Learned estimates of DFT results for real and hypothetical materials (not calculations)

Ag(001)/BaWO4(001) | ML-r2SCAN+rVV10 with HSE06 band edges | electron Schottky barrier 1.94 eV
tetraboron carbide [R-3m], P_{C} center | ML-r2SCAN with HSE06 band edges (remark: further charges may be stable) | (0/+1) thermodynamic transition level above the valence band edge 1.60 eV
CaCo(VO4)(OH) [C2/m] | ML-r2SCAN+U | effective mass of holes 5.8 m_e
a-Dy2Zn2O5 on top of InSb | ML-r2SCAN with hybrid band edges (remark: a learned potential made the glass; this method failed a lab check; 4f levels left out) | conduction band offset (Dy2Zn2O5 minus InSb) 2.00 eV
K8SiS3F6 [Pm-3m] | ML-HSE | predicted energy band gap 4.03 eV
KLuS2(0001)/InN(11-20) interface | ML-r2SCAN+rVV10 (remark: this method failed a lab check) | work of separation 0.41 J/m²
Ga(010) on MgB2(10−11) (aluminium diboride structure) | ML-r2SCAN+rVV10 (remark: this method failed a lab check) | work of separation 2.11 J/m²
In0.8125Ga0.1875As/In0.375Al0.625As0.6875Sb0.3125 on InAs(001) | ML-HSE06+SOC (remark: this method failed a lab check) | band offset CBM(In0.375Al0.625As0.6875Sb0.3125) − CBM(In0.8125Ga0.1875As) 0.87 eV
W2TeSe3(11-22) surface [P-6m2] | ML-r2SCAN+rVV10 | valence band maximum below the vacuum level 4.92 eV
K4CaF6 [R-3c] | ML-r²SCAN | effective mass of holes 25.7 m_e
melt-quenched amorphous Se0.47As0.4Ge0.13 | ML-r2SCAN with HSE06's shift (remark: a learned potential made the glass; this method failed a lab check) | predicted Tauc optical gap 1.41 eV
Pd6AgSn(001) surface [P4/mmm] | ML-r²SCAN | surface energy per unit area 1.42 J/m²
LaNbO4(110)/In2O3(110) interface | ML-r2SCAN+rVV10 with HSE06 band edges | band offset VBM(LaNbO4) − VBM(In2O3) 0.00 eV
CaAl2ThO6 [Pmc21] | ML-r²SCAN | G 118 GPa
Ca8Al3RhV4O24 [P-1] | ML-HSE06, on the structure from r2SCAN+U | electronic dielectric constant 5.42
Pt(100)/TiS3 monolayer | ML-r2SCAN+rVV10 | unrelaxed separation energy per unit area 2.16 J/m²